ML estimates for known or invented materials.

nickel manganese aluminum oxide (Ni3MnAl2O8) (P21) by ML-HSE06 hybrid DFT => predicted minimum vertical gap between the valence and conduction bands 3.0 eV
cesium niobium sulfide (Cs3Nb2S11) (P21/c) by ML-r2SCAN+rVV10 => predicted minimum vertical gap between the valence and conduction bands 1.7 eV
LaBiS2Cl2 (P4mm) by ML-r2SCAN+D4 => predicted minimum vertical gap between the valence and conduction bands 2.0 eV
rubidium zirconium protactinium sulfide (Rb5Zr3PaS11) (C2/m) by ML-r2SCAN meta-GGA => predicted minimum vertical gap between the valence and conduction bands 2.0 eV